Surrogate-model predictions

According to surrogate HSE06 hybrid DFT, Be on C's site next to O on C's site in 4H-SiC in P63mc has a binding energy (positive if they attract) (Be_C(-2) + O_C(0) → Be_C–O_C(-2)) of 0.85 eV.
According to estimated HSE06 hybrid DFT, W_Hf-H_i in ferroelectric orthorhombic hafnium dioxide (remark: shallow levels aren't counted) has a transition level above valence band (+1/0) of 3.82 eV.